Surrogate-model predictions

At the estimated HSE06 level, the first-neighbour pair formed by one B atom in place of a host C atom and O on the Si sublattice in 4H-SiC shows a binding energy for E_F pinned at the conduction band's bottom of 1.21 eV. According to ML-estimated HSE06, the Be_Zr-Te_O complex in m-ZrO2 has a binding energy (positive if they attract) (between neutral defects) of 4.3 eV. According to estimated HSE06, P_O + V_O complex in the -1 charge state in In2O3 (Ia-3) (bixbyite) has a hopping barrier for long-range diffusion of 3.01 eV. According to ML-estimated HSE06, lithium substituting for hafnium next to a lutetium atom occupying a hafnium site in o-HfO2 (Pca21) has a binding energy of the complex formed via Li_Hf(+1) + Lu_Hf(-1) → Li_Hf–Lu_Hf(0) of 0.96 eV.